monolayer PtSe2 on Ag(100)
functional: ML-r²SCAN+rVV10 with HSE06 band edges
remark: this method failed a lab check
electron barrier: 0.75 eV

monolayer PtTe2 on Pd(111)
functional: ML-r²SCAN+rVV10 with HSE06 band edges
remark: this method failed a lab check
electron barrier: 1.03 eV